Surrogate-model predictions

crystal & space group & system & functional & remark & result \\
\hline
monoclinic HfO2 & P21/c & Se on the O sublattice with the La_Hf substitutional defect as its nearest neighbour & ML-predicted HSE06 & shallow levels aren't counted & (+5/+3) level measured from the valence band maximum 0.93 eV \\
bixbyite In2O3 & - & nearest-neighbour configuration of Cd occupying one In site and F occupying one O site & ML-HSE06 & shallow levels aren't counted & ε(+1/0) − E_V 0.4 eV \\
corundum (Al2O3) & - & nearest-neighbor pair of N at an O site and Li on the Al site & ML-HSE06 & shallow levels aren't counted & thermodynamic charge transition level (+4/+3) from the valence band 0.79 eV \\
4H-SiC & - & interstitial F atom paired with B on the C sublattice at nearest-neighbour distance & estimated HSE06 & shallow levels aren't counted & E(0/-2) − E_VBM 2.07 eV \\
wurtzite ZnO & P63mc & Fe_i interstitial beside a P_Zn substitution & estimated HSE06 & shallow levels aren't counted & +5/+4 level relative to the VBM 0.48 eV \\
silicon & - & Se on Si's site next to interstitial Co & ML-HSE06 & shallow levels aren't counted & +1/0 charge-state transition energy above the VBM 1.02 eV \\
wurtzite AlN & P63mc & yttrium on the aluminum site beside silver at an aluminum site & surrogate HSE06 & shallow levels aren't counted & ε(0/-1) above the valence band maximum 1.24 eV \\
cubic InP & F-43m & Li on In's site next to a vacancy of In & ML-HSE06 & shallow levels aren't counted & transition level above valence band (0/-1) 0.5 eV \\
wurtzite GaN & - & 1NN complex of the O-on-N substitution with Ba substituting for Ga & ML-HSE06 & shallow levels aren't counted & +1/0 level relative to the VBM 0.57 eV \\
zinc-blende GaAs & - & nearest-neighbor pair of nitrogen substituting for arsenic and a F_As substitution & surrogate HSE06 & shallow levels aren't counted & (+1/0) level measured from the valence band maximum 0.67 eV \\
rock-salt MgO & - & O vacancy beside Ge replacing a Mg atom & ML-HSE06 & shallow levels aren't counted & transition level above valence band (+3/+2) 1.78 eV \\
monoclinic ZrO2 & P21/c & Mo on the Zr sublattice and La occupying one Zr site side by side & ML-HSE06 & shallow levels aren't counted & +1/0 level, VBM-referenced 2.94 eV \\
antiferrodistortive SrTiO3 & - & W atom occupying a Ti site beside a Mg atom occupying a Ti site & ML-estimated HSE06 & shallow levels aren't counted & (0/-1) level measured from the valence band maximum 3.06 eV \\
zircon, ZrSiO4 & - & nearest-neighbor pair of interstitial cobalt and yttrium substituting for silicon & ML-HSE06 & shallow levels aren't counted & transition level for -1/-2 relative to the VBM 6 eV \\
rutile TiO2 & - & nearest-neighbour configuration of the C interstitial and an interstitial Ni atom & ML-estimated HSE06 & shallow levels aren't counted & +2/+1 thermodynamic level (from VBM) 2.51 eV \\
rutile GeO2 & - & Al at a site normally held by Ge paired with a single C interstitial at nearest-neighbour distance & ML-estimated HSE06 & shallow levels aren't counted & 0/-1 thermodynamic level (from VBM) 3.47 eV \\
CaF2 & Fm-3m & Ge_Ca substitution paired with In substituting for Ca & ML-HSE06 & shallow levels aren't counted & ε(+3/+1) − E_V 4.42 eV \\
InGaZnO4 & P2/m & complex of a S_O substitution and an extra, interstitial Zn atom, an ordered alloy & surrogate HSE06 & shallow levels aren't counted & (+2/0) level measured from the valence band maximum 2.95 eV \\
rutile SnO2 & - & H atom at an interstitial site beside As in place of one O atom & ML-HSE06 & shallow levels aren't counted & transition level for +2/+1 relative to the VBM 1.46 eV \\
bixbyite Y2O3 & - & nearest-neighbour configuration of a single Zn atom replacing Y and a single Na interstitial & ML-predicted HSE06 & shallow levels aren't counted & transition level for 0/-2 relative to the VBM 4.94 eV \\
diamond (C) & - & complex of boron at a carbon site and a zinc atom occupying a carbon site & estimated HSE06 & shallow levels aren't counted & -2/-3 ionization level above the VBM 5.27 eV \\
HfZrO4 & Pc & Ge-on-Hf substitution next to La on the Zr sublattice, an ordered alloy & surrogate HSE06 & shallow levels aren't counted & transition level above valence band (+2/+1) 0.4 eV \\
sphalerite (ZnS) & - & Ga atom occupying a Zn site paired with a H atom at an interstitial site & estimated HSE06 & shallow levels aren't counted & +2/0 charge-state transition energy above the VBM 1.49 eV \\
cuprite Cu2O & - & substitutional Y on the Cu sublattice next to a vacancy on the O site & ML-HSE06 & shallow levels aren't counted & transition level above valence band (+2/+1) 1.09 eV \\